These calculated values have been blurred a little, so none is exact

Within approximate HSE06, nitrogen at an oxygen site paired with silicon in place of one zirconium atom in monoclinic ZrO2 (remark: the host may rearrange around N_O–Si_Zr(+7); N_O–Si_Zr(+7) may not be converged; N_O–Si_Zr(+5) can rearrange into a lower defect; N_O–Si_Zr(+5) may not be converged) is found to have a transition level below conduction band (+7/+5) of 4.89 eV.